Estimated by a model fitted to DFT

## hexagonal NbAu2(10-11)/trirutile magnesium antimonate (100) junction
ML-r2SCAN+rVV10 results
remark: this method failed a lab check: work of separation
work per unit area to separate the interface into two free surfaces: 2.65 J m⁻²

## tetragonal tungsten disilicide (101)/tetragonal zinc fluoride (100) junction
ML-r2SCAN+rVV10 results
remark: this method failed a lab check: work of separation
work per unit area to separate the interface into two free surfaces: 1.11 J m⁻²

## C49 zirconium disilicide (001)/cubic copper niobium sulfide (100) junction
ML-r2SCAN+rVV10 results
remark: this method failed a lab check: work of separation
work per unit area to separate the interface into two free surfaces: 1.27 J m⁻²

## CsCl-type PrCd(111)/cubic LaMg2(111) junction
ML-r2SCAN+rVV10 results
work per unit area to separate the interface into two free surfaces: 1.75 J m⁻²

## cubic zinc sulfide (110)/γ-Sr2GeSe4(010) junction
ML-r2SCAN+rVV10 results
work per unit area to separate the interface into two free surfaces: 0.49 J m⁻²

## 1T'-MoTe2(001)/cubic dysprosium dihydride (110) junction
ML-r2SCAN+rVV10 results
work per unit area to separate the interface into two free surfaces: 0.98 J m⁻²

## fcc lead(100)/cubic YMg(110) junction
ML-r2SCAN+rVV10 results
work per unit area to separate the interface into two free surfaces: 1.64 J m⁻²

## cubic Sr3SnO(110)/cubic cobalt monosilicide (100) junction
ML-r2SCAN+rVV10 results
work per unit area to separate the interface into two free surfaces: 1.48 J m⁻²